Values estimated by a neural network for materials that may not exist (not simulated directly)

ML-r2SCAN run on amorphous Si-La-B-Al-O-N (cation ratio Si:La:B:Al = 47:22:21:10, N/(N+O) = 0.18) (remark: a learned potential made the glass) finished: static dielectric constant = 9
ML-r2SCAN run on amorphous Si₀.₆₈Ti₀.₂₆Ta₀.₀₆Ox (remark: a learned potential made the glass) finished: static dielectric constant = 6.3
ML-r2SCAN run on amorphous P23Ge14Se63 (remark: a learned potential made the glass) finished: static dielectric constant = 9
ML-r2SCAN run on amorphous Ta65Ti35 oxide (remark: a learned potential made the glass) finished: static dielectric constant = 22
ML-r2SCAN run on amorphous Si65B23Zr12 oxide (remark: a learned potential made the glass) finished: static dielectric constant = 4.7
ML-r2SCAN run on amorphous Mg₀.₅₁Al₀.₄₉Ox (remark: a learned potential made the glass) finished: static dielectric constant = 9
ML-r2SCAN run on amorphous Si-W-O-N (cation ratio Si:W = 72:28, N/(N+O) = 0.5) (remark: a learned potential made the glass) finished: static dielectric constant = 9
ML-r2SCAN run on amorphous Si-La-Hf-O-N (cation ratio Si:La:Hf = 69:20:11, N/(N+O) = 0.15) (remark: a learned potential made the glass) finished: static dielectric constant = 10
ML-r2SCAN run on amorphous Ge–As–Se (39 at.% Ge, 25 at.% As and 36 at.% Se) (remark: a learned potential made the glass) finished: static dielectric constant = 18
ML-r2SCAN run on amorphous indium tin oxide (In₀.₈₆Sn₀.₁₄O₁.₅₇) (remark: a learned potential made the glass) finished: static dielectric constant = 16
ML-r2SCAN run on amorphous In–Ge–S (12 at.% In, 66 at.% Ge and 22 at.% S) (remark: a learned potential made the glass) finished: static dielectric constant = 25
ML-r2SCAN run on amorphous Sn45S55 (remark: a learned potential made the glass) finished: static dielectric constant = 24
ML-r2SCAN run on amorphous TaWOx (Ta:W = 77:23) (remark: a learned potential made the glass) finished: static dielectric constant = 17
ML-r2SCAN run on amorphous Al-Hf-O-N (cation ratio Al:Hf = 57:43, N/(N+O) = 0.24) (remark: a learned potential made the glass) finished: static dielectric constant = 15
ML-r2SCAN run on amorphous Ta–Al–O–H (37 at.% Ta, 21 at.% Al, 8 at.% O and 34 at.% H, ρ = 2.329 g/cm³) (remark: a learned potential made the glass) finished: static dielectric constant = 16
ML-r2SCAN run on amorphous W₀.₆₅La₀.₃₅Ox (remark: a learned potential made the glass) finished: static dielectric constant = 13
ML-r2SCAN run on amorphous Hf₀.₅₄P₀.₂₈Y₀.₁₈Ox (remark: a learned potential made the glass) finished: static dielectric constant = 13
ML-r2SCAN run on amorphous Sn71Zn17Al12 oxide (remark: a learned potential made the glass) finished: static dielectric constant = 14
ML-r2SCAN run on amorphous Al₀.₃₆Si₀.₃Sn₀.₂₆Ta₀.₀₈Ox (remark: a learned potential made the glass) finished: static dielectric constant = 9
ML-r2SCAN run on amorphous As18Ge14Si22Te46 (remark: a learned potential made the glass) finished: static dielectric constant = 16
ML-r2SCAN run on amorphous Si₀.₆₇Ca₀.₂₅Hf₀.₀₈Ox (remark: a learned potential made the glass) finished: static dielectric constant = 6.9
ML-r2SCAN run on amorphous Zr₀.₆₆Ba₀.₃₄Ox (remark: a learned potential made the glass) finished: static dielectric constant = 19
ML-r2SCAN run on amorphous Y-Si-O-N (cation ratio Y:Si = 80:20, N/(N+O) = 0.05) (remark: a learned potential made the glass) finished: static dielectric constant = 16
ML-r2SCAN run on amorphous Si46Ti37P11Zr6 oxide (remark: a learned potential made the glass) finished: static dielectric constant = 8
ML-r2SCAN run on amorphous Hf₀.₅₅La₀.₁₆Al₀.₁₅Ge₀.₁₄Ox (remark: a learned potential made the glass) finished: static dielectric constant = 17
ML-r2SCAN run on amorphous CaNbHfOx (Ca:Nb:Hf = 80:11:9) (remark: a learned potential made the glass) finished: static dielectric constant = 15
ML-r2SCAN run on amorphous Ti₀.₃₅Sr₀.₃₃Mg₀.₁₈Hf₀.₁₄Ox (remark: a learned potential made the glass) finished: static dielectric constant = 16
ML-r2SCAN run on amorphous Ge26As3Te63S8 (remark: a learned potential made the glass) finished: static dielectric constant = 24
ML-r2SCAN run on amorphous AlZrBaOx (Al:Zr:Ba = 85:12:3) (remark: a learned potential made the glass) finished: static dielectric constant = 10
ML-r2SCAN run on amorphous Ta₀.₅₄Mg₀.₃₅Al₀.₁₁Ox (remark: a learned potential made the glass) finished: static dielectric constant = 15
ML-r2SCAN run on amorphous Si66Al23N11 oxynitride with 60% N (remark: a learned potential made the glass) finished: static dielectric constant = 8
ML-r2SCAN run on amorphous Ge–As–Sb–Se (6 at.% Ge, 22 at.% As, 18 at.% Sb and 54 at.% Se) (remark: a learned potential made the glass) finished: static dielectric constant = 16